ML estimates for possibly hypothetical materials.

Ba4Br18Sr2Ti2V in P4/mmm, tetragonal by ML-r2SCAN+rVV10 => compression modulus 28 GPa
Cd3BeTe4 in P-43m, (210) surface, from the bulk band edges by ML-hybrid DFT (HSE06) => IP 5.8 eV
Bi(0001)/LiTaO3(10−10) (lithium niobate type) by ML-r2SCAN+rVV10 with HSE06 band edges => Schottky barrier height for electrons 1.6 eV
a-SiO2/a-HfO2 interface with Ho–Mg oxide interlayer (cation ratio 50:50, total cation dose 10.9×10¹⁴ cm⁻²) by ML-DFT (r2SCAN) (remark: a learned potential made the glass; this method failed a lab check; the HfO2 is largely crystalline) => gate threshold voltage shift -0.34 V